Approximate values: calculated results with some random noise added.

Q: What is the approximate r2SCAN+rVV10 with HSE06 band edges n-type Schottky barrier height for Cu3Au(111) on β-gallia-structured Al2O3(100)? A: 2.8 eV.
Q: What is the approximate r2SCAN with HSE06 band edges n-type Schottky barrier height for Hf4CuSi4 in contact with β-Ga2O3(-201) (remark: this method failed its lab check)? A: about -0.01 eV.
Here the n-type Schottky barrier height for Sc in contact with CdTe(001) (remark: this method failed a lab check: a barrier's change between two contacts on one III–V crystal; this method failed a lab check: a barrier's change between two nitrides or other such compounds on Si or Ge) is given by approximate r2SCAN with HSE06 band edges as about 0.31 eV.
If approximate r2SCAN+rVV10 with HSE06 band edges is used for P63/mmc Ti2AlC(0001) on P63mc ZnO(10-10) (remark: this method failed a lab check: a barrier's change between two metals on one substrate), the resulting n-type Schottky barrier height is 0.1 eV.
As for Ni2Si(001) (Pnma) on Cu2SiS3(010) (Cc) (remark: this method failed a lab check: a barrier's change between two metals on one substrate), the n-type Schottky barrier height with approximate r2SCAN+rVV10 with HSE06 band edges comes out at 1.37 eV.
The approximate r2SCAN with hybrid band edges functional places the conduction band offset (CBO, barrier for electrons) for the Si0.9B0.1O1.95–4H-SiC interface (remark: a learned potential made the glass; this method failed a lab check: barrier for electrons) at 3.3 eV.
System: Ta in contact with 3C-SiC(100) (remark: this method failed its lab check); functional: approximate r2SCAN with HSE06 band edges; n-type Schottky barrier height: about -0.18 eV.
For Na(110) on Na2O(111), we find the approximate r2SCAN+rVV10 with HSE06 band edges n-type Schottky barrier height to be about 1.30 eV.
With exchange and correlation described by approximate r2SCAN with HSE06 band edges, the n-type Schottky barrier height for Cr3Si in contact with InGaP2(110) (remark: this method failed a lab check: a barrier's change between two contacts on one III–V crystal; this method failed a lab check: a barrier's change between two nitrides or other such compounds on Si or Ge) is 0.8 eV.
